Estimated by a model fitted to DFT

estimated r2SCAN+rVV10 run on orthorhombic CuTe(001) on monoclinic B4C(010) (remark: this method failed a lab check: work of separation) finished: work of separation = 1.56 J/m²
estimated r2SCAN+rVV10 run on orthorhombic CaAg(111) on orthorhombic AlInN2(010) [wurtzite (10-10)] (remark: this method failed a lab check: work of separation) finished: work of separation = 2.27 J/m²
estimated r2SCAN+rVV10 run on cubic BaS(100) on cubic K2PtCl6(100) finished: work of separation = 0.34 J/m²
estimated r2SCAN+rVV10 run on β-Ta2N(11-2-1) on tetragonal HfH2(101) finished: work of separation = 3.21 J/m²
estimated r2SCAN+rVV10 run on hexagonal MoC(10-11) on fcc Cu(100) finished: work of separation = 3.15 J/m²
estimated r2SCAN+rVV10 run on bcc Nb(110) on orthorhombic GeS(100) (remark: this method failed a lab check: work of separation) finished: work of separation = 2.96 J/m²
estimated r2SCAN+rVV10 run on C49 ZrSi2(010) on pyrochlore La2Sn2O7(100) (remark: this method failed a lab check: work of separation) finished: work of separation = 2.75 J/m²
estimated r2SCAN+rVV10 run on I4/mmm CsAuCl3(112) on Pnma Sr3SiO(100) finished: work of separation = 1.94 J/m²
estimated r2SCAN+rVV10 run on cubic YbHg(110) on L12 Ni3Si(100) finished: work of separation = 3.27 J/m²
estimated r2SCAN+rVV10 run on P63/mmc Nb2AlC(0001) on P213 ZrOS(110) (remark: this method failed a lab check: work of separation) finished: work of separation = 2.61 J/m²
estimated r2SCAN+rVV10 run on hexagonal NbAu2(10-11) on cubic MgTe2(110) (remark: this method failed a lab check: work of separation) finished: work of separation = 1.59 J/m²
estimated r2SCAN+rVV10 run on cubic AuZn(111) on B2 TiTc(110) finished: work of separation = 3.47 J/m²
estimated r2SCAN+rVV10 run on cubic TbHg(100) on C15 YNi2(110) finished: work of separation = 3.24 J/m²
estimated r2SCAN+rVV10 run on L21 Co2MnAl(100) on CsCl-type SmRh(100) finished: work of separation = 4.28 J/m²
estimated r2SCAN+rVV10 run on interface between Ni(001) and ZrC(110) (remark: this method has passed no lab check, and failed one on pairs that react) finished: work of separation = 4.62 J/m²
estimated r2SCAN+rVV10 run on F-43m GaAs(110) on Fm-3m LiBr(110) finished: work of separation = 0.62 J/m²
estimated r2SCAN+rVV10 run on spinel ZnAl2S4(110) on monoclinic As2S3(010) finished: work of separation = 0.26 J/m²
estimated r2SCAN+rVV10 run on rutile CoF2(101) on rhombohedral Al2O3(0001) finished: work of separation = 0.9 J/m²
estimated r2SCAN+rVV10 run on fcc Rh(111) on monoclinic V2O5(001) (remark: this method failed a lab check: work of separation) finished: work of separation = 1.06 J/m²
estimated r2SCAN+rVV10 run on fcc Rh(100) on kesterite Cu2ZnSnS4(100) (remark: this method failed a lab check: work of separation) finished: work of separation = 2.87 J/m²
estimated r2SCAN+rVV10 run on hexagonal Zr(0001) on tetragonal AgYTe2(101) (remark: this method failed a lab check: work of separation) finished: work of separation = 1.94 J/m²
estimated r2SCAN+rVV10 run on orthorhombic MoP2(021) on rhombohedral TlBiS2(10-11) (remark: this method failed a lab check: work of separation) finished: work of separation = 0.99 J/m²
estimated r2SCAN+rVV10 run on D022 NbGa3(001) on scheelite-type SrZnF4(101) (remark: this method failed a lab check: work of separation) finished: work of separation = 1.11 J/m²
estimated r2SCAN+rVV10 run on cubic Cu3Au(100) on cation-ordered rock-salt Li3NbO4(100) (remark: this method failed a lab check: work of separation) finished: work of separation = 0.79 J/m²
estimated r2SCAN+rVV10 run on rutile IrO2(110) on rhombohedral Ti5Al2C3(0001) finished: work of separation = 5.84 J/m²
estimated r2SCAN+rVV10 run on rhombohedral Bi(0001) on L10 MnPt(001) finished: work of separation = 1.73 J/m²
estimated r2SCAN+rVV10 run on P213 RhSi(100) on Fd-3m PrPt2(110) finished: work of separation = 3.16 J/m²
estimated r2SCAN+rVV10 run on D03 LaMg3(110) on CaCu5-type ThIr5(10-10) finished: work of separation = 3.98 J/m²
estimated r2SCAN+rVV10 run on interface between Zn(0001) and OsO2(110) (remark: this method has passed no lab check, and failed one on pairs that react) finished: work of separation = 1.54 J/m²
estimated r2SCAN+rVV10 run on interface between Cu(001) and AlF3(01−12) (remark: this method failed a lab check: a work of adhesion's change between two substrates) finished: work of separation = 0.38 J/m²
estimated r2SCAN+rVV10 run on orthorhombic TiGe2(111) on wurtz-stannite Cu2MgSiS4(010) (remark: this method failed a lab check: work of separation) finished: work of separation = 0.46 J/m²
estimated r2SCAN+rVV10 run on interface between Be(0001) and ZnWO4(010) (remark: this method failed a lab check: a work of adhesion's change between two substrates) finished: work of separation = 1.1 J/m²